formula  theory  remark  Ev(film) - Ev(substrate) [eV]
tetragonal CdAs2(110) deposited on monoclinic Nb2O5(100)  ML-r²SCAN+rVV10 with HSE06 band edges  -  3.67
orthorhombic Cs2S(100) deposited on trigonal AlAsO4(01-12)  ML-r²SCAN+rVV10 with HSE06 band edges  -  4.82
rhombohedral KDyS2(0001) deposited on rhombohedral Bi2Se3(0001)  ML-r²SCAN+rVV10 with HSE06 band edges  4f levels left out  1.02
cubic Lu2O3(100) deposited on tetragonal PtS(100)  ML-r²SCAN+rVV10 with HSE06 band edges  -  -2.22
tetragonal Ba2PbO4(110) deposited on rhombohedral LaAlO3(01-12), coincidence cell 3  ML-r²SCAN+rVV10 with HSE06 band edges  -  -0.30
Pa-3 RuTe2(110) on R-3 In6WO12(11-20)  ML-r²SCAN+rVV10 with HSE06 band edges  -  1.86
tetragonal CaGeN2(001) deposited on cubic Ge(110)  ML-r²SCAN+rVV10 with HSE06 band edges  -  -1.71
rhombohedral B6O(10-11) deposited on monoclinic BiVO4(110)  ML-r²SCAN+rVV10 with HSE06 band edges  -  1.46
P4/nmm LaSF(001) on P42/mnm TiO2(110)  ML-r²SCAN+rVV10 with HSE06 band edges  -  1.05
P-3m1 ZrSe2(0001) on Fm-3m Li2O(111)  ML-r²SCAN+rVV10 with HSE06 band edges  -  0.24
cubic LaP(100) deposited on cubic Ag2MoO4(110), coincidence cell 2  ML-r²SCAN+rVV10 with HSE06 band edges  -  1.89
cubic SrN2O6(110) deposited on orthorhombic Sc2Se3(001)  ML-r²SCAN+rVV10 with HSE06 band edges  -  -4.28
cubic LiCl(100) deposited on monoclinic Cu2SnS3(010)  ML-r²SCAN+rVV10 with HSE06 band edges  -  -3.01
rhombohedral KLuS2(10-14) deposited on cubic PbTiO3(100), coincidence cell 3  ML-r²SCAN+rVV10 with HSE06 band edges  -  1.19
tetragonal FeF2(110) deposited on rhombohedral BaGeF6(10-10)  ML-r²SCAN+rVV10 with HSE06 band edges  -  5.02
orthorhombic Rb2Se3(010) deposited on orthorhombic YFeO3(100)  ML-r²SCAN+rVV10 with HSE06 band edges  -  1.08
cubic GaP(110) deposited on cubic RbF(100)  ML-r²SCAN+rVV10 with HSE06 band edges  -  2.63
P4/nmm PbClF(001) on Pm-3m SrTiO3(100)  ML-r²SCAN+rVV10 with HSE06 band edges  -  -1.59
orthorhombic InOF(101) deposited on cubic SnTe(100)  ML-r²SCAN+rVV10 with HSE06 band edges  -  -3.80
rhombohedral KErS2(10-11) deposited on orthorhombic V2MoO8(010)  ML-r²SCAN+rVV10 with HSE06 band edges  4f levels left out  1.23
I-42d ZnSnAs2(110) on R-3c Al2O3(01-12)  ML-r²SCAN+rVV10 with HSE06 band edges  -  3.71
tetragonal CuAlS2(101) deposited on orthorhombic RbO(013)  ML-r²SCAN+rVV10 with HSE06 band edges  -  -1.77
P-3m1 CaCd2As2(0001) on P-3m1 HfS2(0001), fit 2  ML-r²SCAN+rVV10 with HSE06 band edges  -  1.63
cubic RuTe2(100) deposited on cubic CsAu(100)  ML-r²SCAN+rVV10 with HSE06 band edges  -  -0.18
orthorhombic Li2PdO2(001) deposited on monoclinic BiVO4(11-1)  ML-r²SCAN+rVV10 with HSE06 band edges  -  1.03
tetragonal BaSrTi2O6(100) [perovskite (110)] deposited on monoclinic ZrO2(110)  ML-r²SCAN+rVV10 with HSE06 band edges  -  0.15
orthorhombic SrCaSi(100) deposited on monoclinic Y2SiO5(11-1)  ML-r²SCAN+rVV10 with HSE06 band edges  -  4.75
orthorhombic Sb2Se3(100) deposited on rhombohedral Ge4As2Te7(0001)  ML-r²SCAN+rVV10 with HSE06 band edges  -  -0.97
cubic GeTe(100) deposited on CaGeSb2(001) (I-42d)  ML-r²SCAN+rVV10 with HSE06 band edges  -  0.15
Pnma Ca2Ge(100) on P-43m Cu3TaS4(110)  ML-r²SCAN+rVV10 with HSE06 band edges  -  2.19
hexagonal CdSe(10-10) deposited on trigonal Ho2O2Se(0001), coincidence cell 2  ML-r²SCAN+rVV10 with HSE06 band edges  4f levels left out  -0.51
cubic Xe(100) deposited on tetragonal PtO2(100)  ML-r²SCAN+rVV10 with HSE06 band edges  -  -0.50